Surrogate-model predictions

When a cubic PrMg(100)/tetragonal NbGa3(112) junction is calculated with surrogate r2SCAN+rVV10, the ideal work of separation is 2.41 J m⁻². We ran surrogate r2SCAN+rVV10 on P-4m2 AlGaAs2(112) [zincblende (110)] on P-43m Cu3TaSe4(110) and found that its ideal work of separation is 0.84 J m⁻². When P63/mmc WB2(0001) on R-3 Ba2BiSbO6(0001) is calculated with surrogate r2SCAN+rVV10 (remark: this method failed a lab check: work of separation), the ideal work of separation is 1.84 J m⁻². When P4/mmm FePd(101) on P6/mmm SrPd5(10-10) is calculated with surrogate r2SCAN+rVV10, the ideal work of separation is 3.31 J m⁻².